formula & space group & theory & direct absorption onset at α = 1 μm⁻¹ [eV] \\
\hline
monoclinic K2YBiSe4 & P2/m & ML-r²SCAN shifted to the HSE06 gap + SOC & 2.04 \\
monoclinic CoTiNb2O8 & C2 & ML-r²SCAN+U shifted to the HSE06 gap & 3.50 \\
Na2CrBr4 & C2/m & ML-r²SCAN+U shifted to the HSE06 gap & 3.19 \\
K3NaCe2O6 & C2/m & ML-r²SCAN shifted to the HSE06 gap & 4.47 \\
Sr3CaGe4Te8 & P4/mmm & ML-r²SCAN+rVV10 shifted to the HSE06 gap & 1.13 \\
Li2NiO2 & R-3m & ML-r²SCAN+U shifted to the HSE06 gap & 5.13 \\
monoclinic C8H10N4OS2 & P21 & ML-r²SCAN+rVV10 shifted to the HSE06 gap & 3.48 \\
orthorhombic ThNbN3 & Cmcm & ML-r²SCAN shifted to the HSE06 gap & 2.56 \\
RbCuBr2 & Cmcm & ML-r²SCAN+rVV10 shifted to the HSE06 gap & 3.31 \\
ScSi4Cl5O7 & P212121 & ML-r²SCAN+rVV10 shifted to the HSE06 gap & 6.14 \\
monoclinic Na2HfSeS2 & C2/m & ML-r²SCAN shifted to the HSE06 gap & 3.20 \\
monoclinic Cu2ZnGeTe2S2 & C2 & ML-r²SCAN shifted to the HSE06 gap & 1.01 \\
monoclinic Rb7Co4F15 & P21/c & ML-r²SCAN+U shifted to the HSE06 gap & 5.79 \\
Ca2Y2CuAgTe4S2 & P21 & ML-r²SCAN shifted to the HSE06 gap & 2.00 \\
orthorhombic Rb2KTiCl6 & Immm & ML-r²SCAN+U+rVV10 shifted to the HSE06 gap & 3.56 \\
Li2SrNb2O7 & I4/mmm & ML-r²SCAN shifted to the HSE06 gap + SOC & 3.85 \\
monoclinic MnP4O12 & P21 & ML-r²SCAN+U shifted to the HSE06 gap & 2.95 \\
triclinic B28H32N6 & P-1 & ML-r²SCAN+rVV10 shifted to the HSE06 gap & 5.32 \\
monoclinic TlHgAsF6 & Cm & ML-r²SCAN+rVV10 shifted to the HSE06 gap & 3.84 \\
orthorhombic LaSbO2Se & Cmcm & ML-r²SCAN shifted to the HSE06 gap & 3.39 \\
monoclinic Ge2H6MgO6 & P21/c & ML-r²SCAN+rVV10 shifted to the HSE06 gap & 5.97 \\
monoclinic KCeSbO5 & C2/c & ML-r²SCAN shifted to the HSE06 gap & 4.17 \\
monoclinic In2Se5 & C2/c & ML-r²SCAN+rVV10 shifted to the HSE06 gap & 1.97 \\
monoclinic MgZr2F10 & C2/c & ML-r²SCAN shifted to the HSE06 gap & 8.44 \\
Ho2Si2O7 & C2/m & ML-r²SCAN shifted to the HSE06 gap & 7.00 \\
orthorhombic BaCd(CN2)2 & Pbca & ML-r²SCAN shifted to the HSE06 gap & 4.79 \\
triclinic MgTe9Mo5W4Se9 & P-1 & ML-r²SCAN+rVV10 shifted to the HSE06 gap & 1.43 \\
monoclinic Ti3Co2O7 & Cc & ML-r²SCAN+U shifted to the HSE06 gap & 1.82 \\
triclinic K2CdSiTe4 & P-1 & ML-r²SCAN+rVV10 shifted to the HSE06 gap & 2.46 \\
Na3Cd2F7 & I4/mmm & ML-r²SCAN shifted to the HSE06 gap & 6.63 \\
orthorhombic Bi3AlS6 & Cmc21 & ML-r²SCAN shifted to the HSE06 gap & 2.33 \\
triclinic Sr4SeMn2O9 & P1 & ML-r²SCAN+U shifted to the HSE06 gap & 3.10 \\